Estimates, from a fitted model

Columns: ML-estimated volume per atom [Å³]; ML-estimated incompressibility [GPa]
Gd0.3Lu0.7: 30.3, 45.1
Pt₄Zn₈Nd₁₆Ba₁₇O₅₇: 15.27, 124
Rh₃Fe (Pm-3m, No. 221): 13.46, 231
Ni₀.₉₂Se₀.₉₆S₀.₀₄ (P-6m2, No. 187): 15.61, 100
CuTl₃Br₂Cl₃: 28.7, 20.5
Fe₄Ga₁₂Mg₅Gd₅Si₆: 17.61, 89
Co₃PrP₂: 14.13, 141
Yb₅Si₃SN₁₂: 12.91, 159
WHg₃Eu₄O₁₂: 14.30, 128
Y₂CdO₄: 14.94, 138
Ti9Ag3C4O7: 11.51, 179
Li₂GeI₆O₁₈: 14.27, 32.7
Ta₃KSe₂O₁₂: 14.94, 62
KAl3P4H2O16: 10.75, 68
MgKAs₃O₉: 13.89, 59
K4Mg3F10: 13.64, 63